| Crystal | Space group | Theory | Imaginary part of the dielectric function at 633 nm |
|---|---|---|---|
| MnCoSn | C2/m | ML-r²SCAN | 21.9 |
| MgPtGa | I212121 | ML-r²SCAN | 16.9 |
| SrPd2Sn2 | I4mm | ML-r²SCAN | 9.4 |
| La3Ni8In | R3m | ML-r²SCAN | 23.3 |
| ScInSn2Ge4 | Pmm2 | ML-r²SCAN | 28.6 |
| Nd2Co5B2 | P63/mmc | ML-r²SCAN | 25.3 |
| Nb2NiGe2 | C2/m | ML-r²SCAN | 22.2 |
| Ca28La6In7Ni2Ir8 | R-3m | ML-r²SCAN | 13.8 |